{"compound": "a-Al0.84Si0.16O1.58", "method": "ML-r2SCAN", "remark": "a learned potential made the glass", "per-atom formation energy [eV atom⁻¹]": -3.08}